Neural-network predictions for real and hypothetical materials (not calculations)

ML-r2SCAN+rVV10 run on LaSCl (P21/c) finished: hole mass = 1.31 m_e
ML-r2SCAN+U run on GaFe₂As₂AuO₁₀ (P4/nmm, #129) finished: hole mass = 8.0 m_e
ML-DFT-HSE06 run on Mg₇Cd₄RuO₁₄ (C2/m, #12) finished: estimated band gap = 1.14 eV
ML-r2SCAN+rVV10 run on Rb2KYCl6 (P21/c) finished: mean electron mass = 4.5 m_e
ML-DFT-r2SCAN run on melt-quenched amorphous arsenic-tellurium-selenium (19 at.% As, 39 at.% Te and 42 at.% Se) (remark: a learned potential made the glass) finished: static dielectric constant = 20.4
ML-r2SCAN and r2SCAN+rVV10 run on BeSnTeS (Pnn2, #34) finished: static permittivity = 21.8
ML-DFT-r2SCAN run on Y4Sc8Ga6RhAu (Pmma) finished: bulk modulus = 79 GPa
ML-r2SCAN+rVV10 run on melt-quenched amorphous germanium-antimony-phosphorus (17 at.% Ge, 40 at.% Sb and 43 at.% P) (remark: a learned potential made the glass) finished: density = 4.77 g/cm³